ML-r2SCAN+rVV10 gives amorphous Au81Ti13Li6 oxide (remark: a learned potential made the glass) a mass density (ρ) of 8.36 g/cc.
ML-HSE06 with spin–orbit coupling predicts that ZnS0.125Se0.875/Al0.375Ga0.625As0.9375Sb0.0625 on GaAs(001) (remark: this method failed a lab check) has a valence band offset Ev(ZnS0.125Se0.875) − Ev(Al0.375Ga0.625As0.9375Sb0.0625) of -0.92 eV.
ML-r2SCAN+rVV10 on a learned potential's paths gives Sr vacancy migration in Sr3Al2As4 [C2/c] (ion charge: 2, path: the easiest) a migration energy ΔEm of 0.93 eV.
ML-r2SCAN+U gives VCo3O8 [P-1] a formation energy from the elements of -1.32 eV per atom.
ML-r²SCAN predicts that Ca2InGa3AsPt3 [Amm2] has a formation energy from the elements of -0.85 eV per atom.
ML-HSE06 with spin–orbit coupling predicts that the In0.1875Al0.625Ga0.1875As–In0.1875Al0.3125Ga0.5As heterointerface on GaAs(001) (remark: this method failed a lab check) has a conduction band offset Ec(In0.1875Al0.3125Ga0.5As) − Ec(In0.1875Al0.625Ga0.1875As) of -0.13 eV.
ML-r²SCAN predicts that VPdP [Pnma] has a ρ(300 K) of 78 μΩ cm.
ML-PBEsol+U gives V8Bi2RuAu8O37 [Cmm2] an ε(0) of 16.0.
ML-r²SCAN gives SrBi6O4(NbO4)4 [P-1] a formation energy from the elements of -2.21 eV per atom.
ML-r2SCAN+U on a learned potential's paths gives Cd migration by the interstitial mechanism in Ta2MnCd2S3O11 [C2/c] (charge: 2, path: the easiest) a migration energy ΔEm of 0.62 eV.
ML-r²SCAN predicts that a neutral Ba vacancy in Ba3AlWN5 [P21/c] (barium-rich environment) has a ΔEf of 5.08 eV.
ML-r2SCAN+rVV10 with HSE06 band edges gives Ru7B3(10-10) (P63mc)/Ga2AsP(001) (P-4m2) [zincblende (100)] (remark: this method failed a lab check) an n-type barrier height of 1.10 eV.